Estimates only: a machine-learned model predicted what each named method would give, and no value below is a calculation or measurement. Some random noise has been added.

The binding energy of the complex (positive = bound) for neutral pair from neutral constituents obtained with ML-estimated DFT-HSE06 for a defect pair of Ge-site Ni and Ge-site Ru (NiGe–RuGe) in zinc blende Si₀.₅Ge₀.₅ (an ordered alloy) is -0.4 eV.
Modelling In on Si's site next to Pt on Ge's site in zinc-blende SiGe (F-43m, an ordered alloy) with ML-estimated DFT-HSE06, one finds that the binding energy Eb (positive = bound) for neutral pair from neutral constituents is about 0.5 eV.
For the overall binding energy of the dopant-decorated vacancy Ga2NV in diamond-cubic Ge (Fd-3m) (remark: all defects neutral), ML-estimated DFT-HSE06 yields 2.7 eV.
The ML-estimated DFT-HSE06 value of the incremental interstitial binding energy for Co at an interstitial site added to a vacancy with three Mg on neighbouring lattice sites in diamond cubic Si (Fd3̄m, No. 227) (remark: all defects neutral) is 2.2 eV.
